Estimated by a model fitted to DFT

Si-vacancy-assisted migration of Si-site In in hexagonal SiC (space group P6_3mc, No. 186) (4H, q = -2) was studied in ML-estimated DFT-r2SCAN, where its migration barrier equals 3.54 eV.
Within ML-predicted DFT-HSE06, P migration by the interstitial mechanism in GeO2 (space group P3121) (α-quartz, charge +1) is found to have a migration barrier of 1.36 eV.